The following values are all machine-learning estimates of the named functional's results, rather than calculations or measurements. Some random noise has been added.

Note that the ML-estimated HSE06 trap binding energy (last interstitial only, all species neutral, positive if trapped) for a single W interstitial held at the In4V complex in Ge (Fd-3m) is about 1.9 eV.
In this work, the pair stabilization energy (energy saved by combining two neutral defects into a neutral complex) for SiGe, ordered as zinc blende (the real alloy is random) containing Cd occupying one Ge site and a single Zn interstitial as nearest neighbours at the ML-estimated HSE06 level is about 1.9 eV.
The ML-estimated HSE06 result for the defect-defect binding energy of the N-on-Si substitution and substitutional Sb on the Si site side by side in SiGe, ordered as zinc blende (the real alloy is random) (remark: all defects neutral) is 1.0 eV.
For germanium with one Na atom in place of a host Ge atom sitting right next to Re on the Ge sublattice, the binding energy (cost of moving the two defects far apart, all species neutral) at the ML-estimated HSE06 level of theory is about 2.1 eV.
As for a monovacancy with one C and three Al substituted in its first shell in germanium, the cluster binding energy (isolated neutral vacancy and dopants minus the neutral cluster) with ML-estimated HSE06 comes out at 1.4 eV.
System: a defect pair in SiGe (F-43m) with Se at a site normally held by Si next to Fe on the Si sublattice; functional: ML-estimated HSE06; binding energy (energy released when two neutral defects form a neutral pair): about 1.7 eV.
This section concerns a vacant Si site adjacent to one Sr atom in place of a host Ge atom in SiGe (remark: all defects neutral), whose defect-defect binding energy in ML-estimated HSE06 is 2.8 eV.
We consider a monovacancy with one Zn and three Sn substituted in its first shell in Si, for which the ML-estimated HSE06 total complex binding energy (summed formation energies of the neutral constituents minus that of the neutral cluster) is 4.4 eV.
The ML-estimated HSE06 result for the stepwise interstitial binding energy of an interstitial Pd atom trapped by a vacancy decorated with two Sn on adjacent substitutional sites in Si (remark: all defects neutral) is 3.0 eV.
Method: ML-estimated HSE06; property: stepwise interstitial binding energy; structure: one Nb atom in an interstitial position bound to a vacant site bordered by three Sn in substitutional positions in silicon (remark: all defects neutral); value: about 1.8 eV.
We report the ML-estimated HSE06 pair binding energy (neutral charge states, negative if unbound) for a complex of Ti occupying one Ge site and a single Au atom replacing Ge at nearest-neighbour separation in Ge (Fd-3m) as 0.80 eV.
The ML-estimated HSE06 binding energy (energy released when two neutral defects form a neutral pair) for germanium with one Pd atom in place of a host Ge atom sitting right next to F on the Ge sublattice is 1.5 eV.
Estimated association energy (energy released on pairing, with all species neutral) for the Sr-on-Ge substitution directly beside Sr at a site normally held by Ge in Ge (Fd-3m) (ML-estimated HSE06): 1.8 eV.
